Ga1 Ge3 Ni4 Ti2 (Cmmm, No. 65) | ML-DFT (r2SCAN) | highest plasma frequency 3.65 eV
La3 O12 Sc5 (P1, No. 1) | ML-DFT (r2SCAN) | largest longitudinal e 0.51 C/m²